Estimates, from a fitted model

# ML-estimated volume per atom [Å³]; ML-estimated CTE [×10⁻⁶ K⁻¹]; ML-estimated thermal conductivity [W/(m K)]
CoNaO₆F is 13.08, 25.1, 2.61
IrAl₅ is 16.25, 12.8, 14.2
Ba0.25Sr0.75Cr2As2 is 20.6, 15.7, 10.8
EuHP4O9 is 14.29, 15.7, 2.37
TaAlKO₄F is 13.88, 9.3, 2.27
Hf₂C is 16.17, 5.7, 31.2
PtLi₂Se₂O₈ (P1̄) is 12.59, 22.2, 2.63
As₇Be₂Co₁₂ is 12.03, 14.0, 2.23
Pt₃Pr is 17.73, 10.7, 20.4
Mn₄GeTeBr₂O₇ is 16.05, 12.1, 1.36
SbCuS3F (P-1) is 20.4, 15.9, 1.17
KCsCl₂ is 34.9, 40.4, 1.38
VRu7 is 13.62, 7.8, 41.9
Ni₂₁Dy₂Te₆ is 14.30, 13.6, 8.3
Cd4In4SiTe12 is 33.4, 9.8, 0.82
AgScSrSe₃ is 23.8, 15.1, 1.06